According to ML-r2SCAN+U+rVV10, HfMgF6 in C2/m, No. 12 has an electron effective mass m* of 1.56 m0.
At the ML-HSE06 level, amorphous Ta39Al31Ti16Sb14 oxide (remark: a learned potential made the glass) shows an estimated band gap Eg including band-tail states of 4.43 eV.
At the ML-r2SCAN level, a single V ↔ Fe site swap in FeV2Ge in P2_1/m, No. 11 (charge: 0) shows a close anti-site pair energy of 0.21 eV.
At the ML-r2SCAN level, the (013) surface of B3Mo5 in Immm shows a surface energy per unit area of 3.10 J/m2.
According to ML-r2SCAN, Al2In4Sr3 in C2, No. 5 has an electrical resistivity at 300 K of 49 micro-ohm cm.
According to ML-r2SCAN, the (001) surface of LiCu2Zn in P4/mmm has a workfunction of 3.21 eV.
At the ML-r2SCAN level, neutral Vac_{O} in ZnTa2P6O21 in P2_1/c, No. 14 (oxygen-rich environment) shows an E_form of 4.01 eV.
According to ML-r2SCAN+rVV10, the CoSi2 (111)/PdS2 monolayer junction has a work of adhesion W_adh for rigid separation of 1.14 J/m2.
At the ML-r2SCAN, quasi-harmonic to first order level, CaDyO3 in Cmc21 shows a mean linear thermal expansion coefficient at 300 K from r2SCAN of 9.0 ppm/K.
According to ML-r2SCAN, a film of OsCa on a-Al2O3 (remark: a learned potential made the glass) has a work of adhesion Wad for rigid separation of 2.18 J/m2.
At the ML-r2SCAN+rVV10 level, amorphous Sn47In35Ga18 oxide (remark: a learned potential made the glass) shows a Young's modulus of 120 GPa.
According to ML-r2SCAN, FeSb2Te4 (001) in I-4, No. 82 (from the bulk band edges) has an ionization energy of 4.61 eV.